Machine-learning estimates, not calculations

Compound  Method  Remark  Work of separation [J m-2]
Pm-3m AuZn(111) on P4/mmm MnGa(001)  estimated r²SCAN+rVV10  -  2.99
IrO₂ (110) [P4₂/mnm] deposited on Zr₂N₂S (0001) [P6₃/mmc]  estimated r²SCAN+rVV10  this method failed a lab check: work of separation  1.55
BaTiO₃ (100) [P4mm] deposited on SrZrO₃ (101) [Pnma]  estimated r²SCAN+rVV10  -  3.05
NbSb₂ (101̄) [C2/m] deposited on CuAu₃ (111) [Pm3̄m]  estimated r²SCAN+rVV10  -  1.5
InTaO₄ (010) [P2/c] deposited on CdP₂ (010) [Pna2₁]  estimated r²SCAN+rVV10  -  0.72
Cu (100) [Fm3̄m] deposited on Cu₃NbS₄ (100) [P4̄3m]  estimated r²SCAN+rVV10  this method failed a lab check: work of separation  1.1
Im-3m V(100) on Pnma CaTiO3(100)  estimated r²SCAN+rVV10  this method failed a lab check: work of separation  2.8
Cd (0001) coating on Hf-terminated HfB₂ (0001) (aluminium diboride structure)  estimated r²SCAN+rVV10  this method has passed no lab check, and failed one on pairs that react  3.1